Sr4V2O9 (100) surface (P21/c) by ML-r²SCAN+U => VBM depth below vacuum 5.33 eV
C18H16N4Pt (C2/c), (110) surface by ML-r²SCAN => VBM depth below vacuum 5.05 eV
Be2GaPN4 (101) surface (I-42m) by ML-r²SCAN => VBM depth below vacuum 5.70 eV
ordered LaIn0.125Ga0.875O3 (121) surface (Pnma) by ML-r²SCAN+U => VBM depth below vacuum 6.30 eV
UO2(SO4) (C2/m), (001) surface by ML-r²SCAN+rVV10 => VBM depth below vacuum 8.81 eV
PbWO4 (101) surface (I41/a) by ML-r²SCAN => VBM depth below vacuum 6.19 eV
Zn2Be11S12 (001) surface (C2/c) by ML-r²SCAN => VBM depth below vacuum 4.85 eV
C14H18BrNO3 (122) surface (P-1) by ML-r²SCAN+rVV10 => VBM depth below vacuum 5.52 eV
GeO2 (111) surface (Fd-3m) by ML-r²SCAN => VBM depth below vacuum 7.61 eV
Rb6PoO6 (11-20) surface (R-3) by ML-r²SCAN => VBM depth below vacuum 2.80 eV
BaSc4SnTe8 (100) surface (P-1) by ML-r²SCAN+rVV10 => VBM depth below vacuum 4.67 eV
Na4SiTeSe3 (Pnma), (100) surface by ML-r²SCAN+rVV10 => VBM depth below vacuum 4.33 eV
Cs2Ba2Ce2ThUP8 (10-2) surface (P-1) by ML-r²SCAN+rVV10 => VBM depth below vacuum 3.38 eV
BeSiGe2Te2Se2 (1-10) surface (P-1) by ML-r²SCAN => VBM depth below vacuum 5.03 eV
PbAl2S4 (C2/c), (010) surface by ML-r²SCAN+rVV10 => VBM depth below vacuum 6.26 eV
Er2ZrSe5 (010) surface (Pbam) by ML-r²SCAN+rVV10 (remark: 4f levels left out) => VBM depth below vacuum 5.91 eV
CsVO3 (010) surface (Pbcm) by ML-r²SCAN+U+rVV10 => VBM depth below vacuum 6.27 eV
CuBTe2 (100) surface (Pna21) by ML-r²SCAN+rVV10 => VBM depth below vacuum 4.75 eV
PbCuO2Cl (100) surface (Cmcm) by ML-r²SCAN+D4 => VBM depth below vacuum 6.12 eV
TlAg3S2 (0001) surface (P-3m1) by ML-r²SCAN => VBM depth below vacuum 4.63 eV
YCuTeSe (10-2) surface (P21/c) by ML-r²SCAN+rVV10 => VBM depth below vacuum 4.98 eV
AlSb (10-10) surface (P63mc) by ML-r²SCAN => VBM depth below vacuum 5.09 eV
CaSiN2 (110) surface (I-42d) by ML-r²SCAN => VBM depth below vacuum 4.46 eV
As2Mo2O11 (0001) surface (R-3m) by ML-r²SCAN+rVV10 => VBM depth below vacuum 9.20 eV
RaMg2Se3 (Immm), (001) surface by ML-r²SCAN+rVV10 => VBM depth below vacuum 4.65 eV
SrMo2O7 (110) surface (C2/c) by ML-r²SCAN => VBM depth below vacuum 8.03 eV
Li5CaF7 (110) surface (Imma) by ML-r²SCAN => VBM depth below vacuum 7.92 eV
Na3LiAlSi2P5 (101) surface (C2) by ML-r²SCAN => VBM depth below vacuum 4.36 eV
In2AlP3 (100) surface (Cmc21) by ML-r²SCAN => VBM depth below vacuum 5.69 eV
Li2WSe4 (I-4), (100) surface by ML-r²SCAN+rVV10 => VBM depth below vacuum 5.95 eV
AlS2 (P-1), (100) surface by ML-r²SCAN+rVV10 => VBM depth below vacuum 6.02 eV
Y2O3 (01-11) surface (P-3m1) by ML-r²SCAN => VBM depth below vacuum 5.75 eV